Rough figures, taken from calculations and perturbed at random.

The approximate r2SCAN+rVV10 with HSE06 band edges number for the conduction band lineup (AgCoO2 measured from InGaP2) of AgCoO2(10-10) grown on InGaP2(100) [zincblende (110)] is about 0.1 eV.
The approximate r2SCAN+rVV10 with HSE06 band edges number for the conduction band lineup (ZnGa2O4 measured from Si) of ZnGa2O4(100) grown on Si(100) is about 0.23 eV.
Entry for Te(10-10) grown on InGaSb2(001) [zincblende (100)]: approximate r2SCAN+rVV10 with HSE06 band edges conduction band lineup (Te measured from InGaSb2) = about 0.3 eV.
For MgCN2(01-12) grown on CaCd2P2(10-11), the approximate r2SCAN+rVV10 with HSE06 band edges conduction band lineup (MgCN2 measured from CaCd2P2) is 1.41 eV.
Modelling Ca3Ti2O7(100) grown on TmOI(001) (remark: 4f levels left out) with approximate r2SCAN+rVV10 with HSE06 band edges, one finds that the conduction band lineup (Ca3Ti2O7 measured from TmOI) is 1.04 eV.
